Machine-learning estimates, not calculations

Calculations on V_Ga-mediated Zr_Ga diffusion in GaSb (singly positive) with ML-predicted r2SCAN meta-GGA yield a migration barrier of 1.99 eV.
With ML-estimated r2SCAN meta-GGA, we obtain for interstitial Se diffusion in wurtzite BeO (net charge 0) a migration barrier of 1.51 eV.
Calculations on interstitial vanadium diffusion in 3C-SiC (doubly positive) with ML-estimated r2SCAN meta-GGA yield a migration barrier of 3.08 eV.
Calculations on interstitial Ti diffusion in AlN (net charge 0) with surrogate r2SCAN meta-GGA yield a migration barrier of 1.58 eV.
With surrogate r2SCAN meta-GGA, we obtain for interstitial H diffusion in rhombohedral LiTaO3 (singly negative) a migration barrier of 0.76 eV.
Calculations on interstitial Ni diffusion in InP (net charge 0) with ML-HSE06 hybrid DFT yield a migration barrier of 0.72 eV.
Calculations on V_Se-mediated As_Se diffusion in ZnSe (singly positive) with ML-estimated r2SCAN meta-GGA yield a migration barrier of 1.72 eV.
With surrogate r2SCAN meta-GGA, we obtain for Sr migration by the interstitial mechanism in GaP [F-43m] (zinc-blende, charge +2) a migration barrier of 1.48 eV.
With ML-r2SCAN meta-GGA, we obtain for O migration by the vacancy mechanism in C [Fd-3m] (diamond-cubic, on C's site, paired with a vacancy of C, charge +2) a migration barrier of 6.4 eV.
Calculations on interstitial vanadium diffusion in ZnO (net charge +5) with surrogate HSE06 hybrid DFT yield a migration barrier of 1.6 eV.
With ML-estimated r2SCAN meta-GGA, we obtain for interstitial C diffusion in α-quartz GeO2 (doubly negative) a migration barrier of 1.95 eV.
Calculations on interstitial Al diffusion in rutile TiO2 (singly positive) with surrogate r2SCAN meta-GGA yield a migration barrier of 1.26 eV.
Calculations on Cr migration by the interstitial mechanism in Si2N2O [Cmc21] (orthorhombic, charge +3) with estimated HSE06 hybrid DFT yield a migration barrier of 0.7 eV.
Calculations on interstitial As diffusion in bulk 2H-WS2 (singly negative) with ML-estimated r2SCAN meta-GGA yield a migration barrier of 0.99 eV.
Calculations on interstitial Zr diffusion in Si (net charge 0) with surrogate r2SCAN meta-GGA yield a migration barrier of 2.21 eV.
Calculations on interstitial Cr diffusion in monoclinic ZrO2 (net charge +6) with estimated r2SCAN meta-GGA yield a migration barrier of 2.1 eV.
With ML-estimated r2SCAN meta-GGA, we obtain for interstitial Ta diffusion in GaAs (singly positive) a migration barrier of 1.65 eV.
Calculations on interstitial Sb diffusion in Ge (singly negative) with ML-estimated r2SCAN meta-GGA yield a migration barrier of 0.91 eV.
Calculations on interstitial Cd diffusion in hexagonal La2O3 (net charge 0) with ML-r2SCAN meta-GGA yield a migration barrier of 0.78 eV.
With surrogate HSE06 hybrid DFT, we obtain for Ta migration by the interstitial mechanism in HfZrO4 [Pc] (ordered ferroelectric, charge +5) a migration barrier of 2.5 eV.